Machine-learning estimates, not calculations

When an extra Cr atom between lattice sites next to a single Fe atom replacing Si in α-quartz SiO2 is calculated with estimated HSE06 (remark: shallow levels aren't counted), the transition level below conduction band (0/-1) is 1.75 eV.

When a F interstitial paired with interstitial Li in β-Ga2O3 is calculated with ML-predicted HSE06 (remark: shallow levels aren't counted), the transition level above valence band (+2/+1) is 0.21 eV.

We ran estimated HSE06 on C on O's site next to Zn on Sn's site in α-SnO (space group P4/nmm) (remark: shallow levels aren't counted) and found that its transition level above valence band (+3/+2) is 0.36 eV.

When substitutional Cl on the O sublattice diffusing with a O vacancy in the -1 charge state in ZrO2 (space group P42/nmc) (tetragonal) is calculated with estimated HSE06, the energy barrier for diffusion (excluding formation) is 3.84 eV.

We ran ML-predicted HSE06 on a complex of a B atom occupying an Al site and a missing Al atom in α-Al2O3 (space group R-3c) and found that its stabilization energy of the pair in B_Al(0) + v_Al(-2) → B_Al–v_Al(-2) is 0.95 eV.

We ran estimated HSE06 on the nearest-neighbour configuration of an extra C atom between lattice sites and S on the N sublattice in wurtzite AlN (remark: shallow levels aren't counted) and found that its position of the +5/+3 level above the VBM is 0.23 eV.

We ran ML-predicted HSE06 on the Ba_Hf-V_Hf complex in monoclinic HfO2 and found that its neutral-state association energy is 2.66 eV.

We ran estimated HSE06 on barium substituting for gallium paired with a germanium atom occupying a gallium site in wurtzite GaN (remark: shallow levels aren't counted) and found that its +1/0 ionization level above the VBM is 0.71 eV.

We ran estimated HSE06 on Sn on B's site next to W on B's site in BN (space group F-43m) and found that its binding energy of the 0 complex is 1.44 eV.

We ran ML-predicted HSE06 on interstitial Ce and Hf on the Ce sublattice on neighbouring sites in ceria (CeO2) (space group Fm-3m) (remark: shallow levels aren't counted) and found that its transition level above valence band (+3/+2) is 3.06 eV.

When Ti on the In site next to W at a Ga site in crystalline InGaZnO4, with Ga and Zn ordered in rows is calculated with surrogate HSE06 (remark: shallow levels aren't counted), the transition level above valence band (+3/+2) is 2.29 eV.

We ran ML-predicted HSE06 on the Pd_Ge-Sb_Ge pair in diamond-cubic Ge (space group Fd-3m) and found that its binding energy of the -1 complex is 0.73 eV.